None of the values below was calculated or measured; each is a machine-learned estimate of what the named method would yield. Some random noise has been added.

Method: estimated HSE06; property: neutral-interstitial binding energy; structure: a vacant site bordered by one Al in substitutional positions in diamond-cubic Ge after capturing interstitial Ni; value: about 2.7 eV.
When elemental silicon containing the Al interstitial attached to a vacancy decorated with four Mg on adjacent substitutional sites is treated with estimated HSE06, the sequential binding energy (energy with which the preformed neutral cluster holds one further neutral interstitial) is 3.89 eV.
The E_bind (neutral defects, energy cost of separating the pair) obtained with estimated HSE06 for Na on Si's site next to interstitial H in zinc-blende SiGe (F-43m, an ordered alloy) is 2.1 eV.
Estimated HSE06 puts the attachment energy (one extra neutral interstitial joining a neutral cluster, positive if bound) for the complex formed when Cr at an interstitial site joins a complex of one vacancy and three P on adjoining lattice sites in diamond cubic silicon (Fd-3m) at about 2.8 eV.
At the estimated HSE06 level, the association energy for neutral defects (positive if bound) for the Ru-Br pair (Ru_i–Br_Si) in Si (silicon) is about 2.1 eV.
Within estimated HSE06, the cluster binding energy (isolated neutral vacancy and dopants minus the neutral cluster) for a vacant site bordered by three Te and one Al in substitutional positions in Si comes to about 9.20 eV.
In estimated HSE06, the pairing energy (neutral pair from neutral constituents, energy released on pairing) associated with the complex formed by a Cr interstitial defect and a Ni interstitial defect in zinc-blende Si0.5Ge0.5 (F-43m, No. 216, ordered alloy structure) is about 0.55 eV.
In the estimated HSE06 description of Na on Ge's site next to Ru on Ge's site in diamond-cubic Ge (Fd-3m), the binding energy (positive if they attract) (between neutral defects) is 1.39 eV.
With estimated HSE06, the neutral-interstitial binding energy for a single Hf interstitial added to the P4V complex in Ge is 2.73 eV.
